Surrogate-model predictions

formula, symmetry, case, functional, result
bulk hexagonal BN, -, substitutional Hf on the B site next to Mg substituting for B, estimated HSE06, neutral complex dissociation energy 3.83 eV
HfSiO4, I41/amd, Sr occupying one Si site and a vacant O site on neighbouring sites, estimated HSE06, binding energy (positive if they attract) (Sr_Si(-2) + v_O(0) → Sr_Si–v_O(-2)) 1.2 eV
m-HfO2, -, P on the O sublattice paired with one In atom in place of a host Hf atom at nearest-neighbour distance, ML-predicted HSE06, binding energy at E_F = the conduction band's bottom 0.23 eV
2H-WS2, P63/mmc, Be_W substitution next to chlorine on the sulfur site, surrogate HSE06, pair binding energy for a Fermi level at the conduction band's bottom 1.86 eV
"crystalline InGaZnO4, with Ga and Zn ordered in rows", -, nearest-neighbour configuration of a single Zr atom replacing Ga and the K interstitial, ML-HSE06, "binding energy, neutral complex from neutral partners -0.22 eV"
"Hf0.5Zr0.5O2 in hafnia's polar orthorhombic form, with Hf and Zr in alternate (001) planes", -, first-neighbour pair formed by Fe at a site normally held by Hf and one O atom in an interstitial position, estimated HSE06, defect-pair binding energy for Fe_Hf(-1) + O_i(0) → Fe_Hf–O_i(-1) 0.32 eV
diamond cubic Si, Fd-3m, Au_Si substitutional defect and an interstitial Ni atom on neighbouring sites, surrogate HSE06, charge-conserving binding energy for Au_Si(0) + Ni_i(0) → Au_Si–Ni_i(0) 0.64 eV
bulk 2H-MoS2, -, complex of substitutional Ti on the Mo site and the Be interstitial at nearest-neighbour separation, surrogate HSE06, binding energy (positive if they attract) (Fermi level at mid-gap) 2.08 eV
monoclinic ZrO2, -, Mo on Zr's site next to Nb on Zr's site, surrogate HSE06, binding energy (attraction positive) for Mo_Zr(+1) + Nb_Zr(+1) → Mo_Zr–Nb_Zr(+2) -0.1 eV
Ge-I, -, Cl interstitial beside interstitial Cl, ML-HSE06, binding energy of the pair in charge state +2 0.51 eV
4H-SiC, -, substitutional Ni on the Si site as a nearest neighbour of substitutional O on the C site, ML-estimated HSE06, neutral complex dissociation energy 4.5 eV
zincite (ZnO), -, Nb on the Zn sublattice adjacent to Sn on the Zn sublattice, ML-HSE06, binding energy for Nb_Zn(+2) + Sn_Zn(+2) → Nb_Zn–Sn_Zn(+4) -1.56 eV